Q: What does ML-DFT-r2SCAN give for orthorhombic LaFeRhIn (Pmma)?
A: The bare conduction-electron plasma energy E$_p$ is 2.8 eV.

Task: estimate the ML-DFT-r2SCAN result for orthorhombic TaIr (Cmme).
Answer: bare conduction-electron plasma energy E$_p$ 5.1 eV

Q: What does ML-DFT-r2SCAN give for tetragonal PdAg$_3$Au$_4$ (I4/mmm)?
A: The bare conduction-electron plasma energy E$_p$ is 7.3 eV.

Q: What does ML-DFT-r2SCAN give for hexagonal Ru$_6$CuBi$_2$ (P$\bar{6}$2m)?
A: The bare conduction-electron plasma energy E$_p$ is 3.4 eV.

Q: What does ML-DFT-r2SCAN give for Sr4Ti9Nb3AlInAg2 (C2/m)?
A: The bare conduction-electron plasma energy E$_p$ is 1.8 eV.

Q: What does ML-DFT-r2SCAN give for H3RhN (Cmcm)?
A: The bare conduction-electron plasma energy E$_p$ is 3.4 eV.

Task: estimate the ML-DFT-r2SCAN result for Zr10TiZn4In6Ir (F-43m).
Answer: bare conduction-electron plasma energy E$_p$ 1.6 eV

Q: What does ML-DFT-r2SCAN give for orthorhombic BaTiCuPd$_5$ (Imm2)?
A: The bare conduction-electron plasma energy E$_p$ is 3.1 eV.

Q: What does ML-DFT-r2SCAN give for tetragonal Pt$_7$Cu$_2$Zn$_{11}$ (P4/mmm)?
A: The bare conduction-electron plasma energy E$_p$ is 6.2 eV.

Task: estimate the ML-DFT-r2SCAN result for tetragonal Nb$_4$Co$_5$Ir$_4$ (I4/m).
Answer: bare conduction-electron plasma energy E$_p$ 2.7 eV

Task: estimate the ML-DFT-r2SCAN result for tetragonal ScV$_2$N$_2$ (I4/mmm).
Answer: bare conduction-electron plasma energy E$_p$ 4.0 eV

Task: estimate the ML-DFT-r2SCAN result for orthorhombic ordered Ba$_{0.5}$Sr$_{0.5}$In$_2$ (Cmcm).
Answer: bare conduction-electron plasma energy E$_p$ 2.9 eV